Task: estimate the ML-r2SCAN result for AgPdSc4Ge2 (R-3m).
Answer: absorption cross section per unit volume of a small sphere in water from 400 to 700 nm 16.0 μm²/μm³

Task: estimate the ML-r2SCAN result for Ni2Pd3Mg2 (C2/m).
Answer: absorption cross section per unit volume of a small sphere in water from 400 to 700 nm 18.9 μm²/μm³

Task: estimate the ML-r2SCAN result for Ti2RhGa4 (Cmcm).
Answer: absorption cross section per unit volume of a small sphere in water from 400 to 700 nm 13.6 μm²/μm³

Q: What does ML-r2SCAN give for GaPdRu2 (I-4m2)?
A: The absorption cross section per unit volume of a small sphere in water from 400 to 700 nm is 8.39 μm²/μm³.

Q: What does ML-r2SCAN give for HfYCuAl (P-3m1)?
A: The absorption cross section per unit volume of a small sphere in water from 400 to 700 nm is 17.5 μm²/μm³.

Task: estimate the ML-r2SCAN result for CoRhTaTi (F-43m).
Answer: absorption cross section per unit volume of a small sphere in water from 400 to 700 nm 10.2 μm²/μm³

Q: What does ML-r2SCAN give for AlMn3C (Cmcm)?
A: The absorption cross section per unit volume of a small sphere in water from 400 to 700 nm is 15.1 μm²/μm³.

Q: What does ML-r2SCAN give for SnAuCa (P4/nmm)?
A: The absorption cross section per unit volume of a small sphere in water from 400 to 700 nm is 16.3 μm²/μm³.

Task: estimate the ML-r2SCAN result for Ni6Co4Fe2HfGe2 (P-3m1).
Answer: absorption cross section per unit volume of a small sphere in water from 400 to 700 nm 13.7 μm²/μm³

Q: What does ML-r2SCAN give for Rh4VZr3 (P4/mmm)?
A: The absorption cross section per unit volume of a small sphere in water from 400 to 700 nm is 13.5 μm²/μm³.

Task: estimate the ML-r2SCAN+rVV10 result for InAlSn3N4 (R3m).
Answer: absorption cross section per unit volume of a small sphere in water from 400 to 700 nm 13.9 μm²/μm³

Task: estimate the ML-r2SCAN result for GaCuHf2 (P4/mmm).
Answer: absorption cross section per unit volume of a small sphere in water from 400 to 700 nm 16.6 μm²/μm³

Task: estimate the ML-r2SCAN result for Ti4LiS8 (R-3m).
Answer: absorption cross section per unit volume of a small sphere in water from 400 to 700 nm 16.5 μm²/μm³

Q: What does ML-r2SCAN give for CaTa3Ge3Pt2 (P3m1)?
A: The absorption cross section per unit volume of a small sphere in water from 400 to 700 nm is 10.1 μm²/μm³.

Q: What does ML-r2SCAN give for IrCo8Fe6Ga4 (Immm)?
A: The absorption cross section per unit volume of a small sphere in water from 400 to 700 nm is 12.7 μm²/μm³.

Q: What does ML-r2SCAN give for Ag3Li (Pm-3m)?
A: The absorption cross section per unit volume of a small sphere in water from 400 to 700 nm is 40.3 μm²/μm³.